Machine-learning estimates, not calculations

ML-predicted r²SCAN+rVV10 run on film of cubic BN (110) on rhombohedral B₆As (101̄1) finished: work of separation = 1.28 J/m²
ML-predicted r²SCAN+rVV10 run on film of cubic Rh (100) on cubic TiN (100) finished: work of separation = 3.05 J/m²
ML-predicted r²SCAN+rVV10 run on film of cubic CoSi (111) on cubic Co₂MnAl (111) finished: work of separation = 4.56 J/m²
ML-predicted r²SCAN+rVV10 run on film of cubic Au (100) on cubic Ca₂Ta₂O₇ (100) (remark: this method failed a lab check: work of separation) finished: work of separation = 0.68 J/m²
ML-predicted r²SCAN+rVV10 run on P63/mmc Zr(0001) on Pm-3m NbIr3(110) finished: work of separation = 5.73 J/m²
ML-predicted r²SCAN+rVV10 run on Al (111) deposited on LaAlO₃ (112̄0) (remark: this method failed a lab check: a work of adhesion's change between two substrates) finished: work of separation = 1.19 J/m²
ML-predicted r²SCAN+rVV10 run on Cmcm ScSi(010) on Fddd TiSi2(001) finished: work of separation = 2.59 J/m²
ML-predicted r²SCAN+rVV10 run on film of tetragonal Ti₂N (110) on cubic Sr₃SnO (100) finished: work of separation = 2.02 J/m²